Estimates, from a fitted model

For each compound: ML-estimated average volume per atom [Å³/atom]; ML-estimated linear thermal expansion coefficient [10⁻⁶ K⁻¹]; ML-estimated melting temperature [K]
Ru3C8O8 is 16.0 18 728
O2TeSeSCl2 (Pbca) is 23 25 440
SrCaSi2 (strontium calcium silicide) is 26 14 1530
P3SiRu2 (Pm) is 14.4 8 1561
Sc2TeSi2O10 is 11.4 5.1 1759
CaCdSiO4 is 12.9 8 1806
Ba3Sc10GeO20 (C2/m) is 13.0 9 2206
RbGaH2Se2O9 is 13.6 23 793
Rb4Ti3Se14 is 29 28 895
RbSb2SeO3F5 (P-1) is 17.2 24 698
RbCaB2Br2Cl7 is 28 33 445
Tl3Se8 (thallium selenide) is 28 22 609
Fe3O21RbS8 is 14.8 16 694
MgTiGeF is 14.9 14 1472
YbCoS3 (ytterbium cobalt sulfide) is 18.0 13 1373
NaCr(SiS3)2 is 21 14 1212